## Sr3LaZn4O8 [No. 38]
ML-DFT-PBEsol results
intrinsic resistivity at 300 K: 38.8 μΩ-cm

## Ag2BaH2 [No. 139]
ML-DFT-PBEsol results
intrinsic resistivity at 300 K: 20.1 μΩ-cm

## HfNb2Fe6Pd3Rh6 [No. 164]
ML-DFT-r2SCAN results
intrinsic resistivity at 300 K: 41.9 μΩ-cm

## Sr3Y6InN3 [No. 51]
ML-DFT-r2SCAN results
intrinsic resistivity at 300 K: 56 μΩ-cm

## La2H2S [P-3m1]
ML-DFT-r2SCAN results
intrinsic resistivity at 300 K: 25.6 μΩ-cm

## Y3Ni4Ge4 [No. 71]
ML-DFT-r2SCAN results
intrinsic resistivity at 300 K: 38.6 μΩ-cm

## Lu3Ti3Co3NiC7 [No. 26]
ML-DFT-r2SCAN results
intrinsic resistivity at 300 K: 73 μΩ-cm

## Y2ScAs3 [Cmcm]
ML-DFT-r2SCAN results
intrinsic resistivity at 300 K: 39.1 μΩ-cm

## neodymium ditelluride [No. 28]
ML-PBEsol+SOC results
intrinsic resistivity at 300 K: 39.8 μΩ-cm

## FeCo5Ge2 [No. 227]
ML-DFT-r2SCAN results
intrinsic resistivity at 300 K: 14.1 μΩ-cm

## CaAuAl3 [No. 194]
ML-DFT-r2SCAN results
intrinsic resistivity at 300 K: 17.7 μΩ-cm

## SrCuSn2 [Cmcm]
ML-PBEsol+SOC results
intrinsic resistivity at 300 K: 25.7 μΩ-cm

## Zr6VRh5 [No. 71]
ML-PBEsol+SOC results
intrinsic resistivity at 300 K: 56 μΩ-cm

## ScRh3 [No. 221]
ML-DFT-r2SCAN results
intrinsic resistivity at 300 K: 14.2 μΩ-cm

## MgNi2Ge3 [No. 71]
ML-DFT-r2SCAN results
intrinsic resistivity at 300 K: 22.2 μΩ-cm

## RhZnGa2 [No. 63]
ML-DFT-PBEsol results
intrinsic resistivity at 300 K: 22.5 μΩ-cm

## ZrMn2C2 [No. 164]
ML-PBEsol+SOC results
intrinsic resistivity at 300 K: 35.5 μΩ-cm

## ZrZn [P4/nmm]
ML-DFT-r2SCAN results
intrinsic resistivity at 300 K: 29.0 μΩ-cm

## GdCo2 [I4/m]
ML-DFT-PBEsol results
intrinsic resistivity at 300 K: 48 μΩ-cm

## Nb3N2 [No. 12]
ML-DFT-r2SCAN results
intrinsic resistivity at 300 K: 58 μΩ-cm

## RbCa2La3Ce6N12 [No. 166]
ML-DFT-r2SCAN results
intrinsic resistivity at 300 K: 161 μΩ-cm

## Sc2RhZn3 [No. 166]
ML-DFT-r2SCAN results
intrinsic resistivity at 300 K: 23.8 μΩ-cm

## titanium carbide [No. 225]
ML-DFT-PBEsol results
intrinsic resistivity at 300 K: 10.9 μΩ-cm

## Hf2BeB4Ru2C [No. 8]
ML-PBEsol+SOC results
intrinsic resistivity at 300 K: 38.6 μΩ-cm

## Ba2Ni5Sn4 [No. 12]
ML-DFT-r2SCAN results
intrinsic resistivity at 300 K: 64 μΩ-cm

## Ta6Nb3Zn [No. 11]
ML-DFT-PBEsol results
intrinsic resistivity at 300 K: 91 μΩ-cm

## TbRhY2 [No. 63]
ML-DFT-r2SCAN results
intrinsic resistivity at 300 K: 94 μΩ-cm

## KMn10Zn7Pd7 [No. 12]
ML-DFT-PBEsol results
intrinsic resistivity at 300 K: 58 μΩ-cm

## Dy3Ga2Sn3 [P-62m]
ML-DFT-r2SCAN results
intrinsic resistivity at 300 K: 27.0 μΩ-cm

## In2Sn [No. 12]
ML-PBEsol+SOC results
intrinsic resistivity at 300 K: 15.2 μΩ-cm

## Ti8ZnCrP5N5 [No. 191]
ML-DFT-PBEsol results
intrinsic resistivity at 300 K: 74 μΩ-cm

## BiPtO4 [C2]
ML-PBEsol+SOC results
intrinsic resistivity at 300 K: 73 μΩ-cm